Estimates, from a fitted model

Columns: ML-estimated heat conductivity [W/(cm K)]; ML-estimated formation enthalpy [eV/atom]
Sn2YbZn2, 0.213 -0.38
Bi2CaN4, 0.0460 0.10
Be0.7Cu0.3S, 0.108 -0.94
PtS6Ta2, 0.149 -0.92
AsInSe3, 0.0086 -0.36
Ge(SO3)2, 0.0476 -1.43
CrIO, 0.058 -1.49
K4SnS4, 0.0108 -1.27
CuLiS, 0.0214 -0.90
CuSb3Zr5, 0.110 -0.79
Te5Ti, 0.059 -0.39
Cs5CrSiSe4S2, 0.0051 -1.25
Ba3O5Sn, 0.0163 -2.75
O3OsZn, 0.0499 -1.31
GaGeTe3, 0.0104 -0.27
Ce2MnSi2HC, 0.0267 -0.64
Nb5Ni0.8Ru3.2P4 (I4/m, No. 87), 0.060 -0.81
Be2EuSb2, 0.066 -0.50
Ca4DyO10Y3, 0.0178 -3.64
Cu3NbS3.94Se0.06, 0.0384 -0.71
Na3Tb3HgGa2S10, 0.0087 -1.56
InSnTe3, 0.0056 -0.28
CdSm1.96Cr0.04S4, 0.0219 -1.84
AsHg3Se4, 0.00475 -0.19
Bi4Hf3Ni3, 0.0233 -0.43
Mg3.49Y0.01Sb1.68Bi0.32, 0.0143 -0.45
Fe2Ru, 0.410 0.05
AlLiP12S32, 0.0202 -0.38
Ag8GeO6, 0.0096 -0.51
TiRhSb, 0.143 -0.88
Ba3Zr2S6.65O0.35 (P42/mnm, No. 136), 0.0084 -2.21
Ba3CdHf3Mg3Se13, 0.0073 -1.66